Output of a DFT surrogate for known or invented materials (not simulated directly).

At the ML-r2SCAN+rVV10 level, zircon-structured HfSiO4(100) with an Ir(111) overlayer (remark: this method failed a lab check) shows an ideal work of separation of 1.0 J/m^2.
At the ML-r2SCAN+rVV10 level, orthorhombic TlCuO in Immm, no. 71 shows a m_e* of 0.4 m0.